Rough figures, taken from calculations and perturbed at random.

[approximate PBE0] The binding energy for N_O^+1 + N_O^+2 ⇌ (N_O-N_O)^+3 (positive if bound) for a N_O-N_O pair in monoclinic ordered Hf0.5Zr0.5O2 (Pc, monoclinic, an ordered alloy) is 3.0 eV.
This section concerns Ca on Al's site next to Ti on Al's site in alpha-Al2O3 (R-3c), whose binding energy for Ca_Al^0 + Ti_Al^+1 ⇌ (Ca_Al-Ti_Al)^+1 (positive if bound) in approximate DFT-HSE06 is about 0.7 eV.
The entry for Ta on Zr's site next to interstitial H in monoclinic ZrO2 (P21/c) records the approximate DFT-HSE06 binding energy for Fermi energy at mid-gap (positive if bound) as -0.20 eV.
The entry for a Ti_Zr-C_O pair in monoclinic ZrO2 (remark: the host may rearrange around C_O–Ti_Zr(+6); C_O–Ti_Zr(+6) may not be converged; C_O(+6) may not be converged) records the approximate DFT-HSE06 binding energy for C_O^+6 + Ti_Zr^0 ⇌ (C_O-Ti_Zr)^+6 (positive if bound) as 0.82 eV.
The binding energy for Cl_O^+1 + V_Zr^-2 ⇌ (Cl_O-V_Zr)^-1 (positive if bound) obtained with approximate DFT-HSE06 for a V_Zr-Cl_O pair in monoclinic ZrO2 (remark: Cl_O–v_Zr can rearrange into a lower defect; the host may rearrange around v_Zr(-2); v_Zr can rearrange into a lower defect) is 3.01 eV.
Q: What is the approximate DFT-HSE06 binding energy for Al_Si^-1 + Na_i^+1 ⇌ (Al_Si-Na_i)^0 (positive if bound) for Al on Si's site next to interstitial Na in alpha-quartz SiO2 (P3221)? A: 1.5 eV.
Here the binding energy for F_O^0 + Si_Y^-1 ⇌ (F_O-Si_Y)^-1 (positive if bound) for F on O's site next to Si on Y's site in cubic Y2O3 (Ia-3) is given by approximate DFT-r2SCAN as 1.12 eV.
The approximate DFT-HSE06 value of the binding energy for Fermi level at the host's own trapped hole's level (positive if bound) for Al on Zr's site next to F on O's site in monoclinic ZrO2 (P21/c) (remark: the host may rearrange around Al_Zr(+1)) is -0.2 eV.
This section concerns a F_i-Sn_Ga pair in monoclinic InGaZnO4 (P2/m, monoclinic, an ordered alloy) (remark: F_i can rearrange into a lower defect), whose binding energy for Sn_Ga^+1 + F_i^0 ⇌ (Sn_Ga-F_i)^+1 (positive if bound) in approximate PBE0 is 0.9 eV.
The approximate DFT-HSE06 data give the binding energy for Ti_Hf^-1 + Zr_Hf^0 ⇌ (Ti_Hf-Zr_Hf)^-1 (positive if bound) for a Zr_Hf-Ti_Hf pair in orthorhombic HfO2 (Pca21, orthorhombic) as 0.0 eV.
The approximate DFT-HSE06 result for the binding energy for Al_Zn^+1 + Al_Zn^+1 ⇌ (Al_Zn-Al_Zn)^+2 (positive if bound) of an Al_Zn-Al_Zn pair in zinc-blende ZnS (F-43m, cubic) is -0.81 eV.
Property: binding energy for Fermi energy at mid-gap (positive if bound); system: an In_Ga-C_As pair in GaAs; approximate DFT-HSE06 value: about -0.24 eV.
Checked the approximate DFT-r2SCAN binding energy for Ge_Si^0 + N_O^+1 ⇌ (Ge_Si-N_O)^+1 (positive if bound) for Ge on Si's site next to N on O's site in alpha-quartz SiO2 (P3221) and got 0.10 eV.
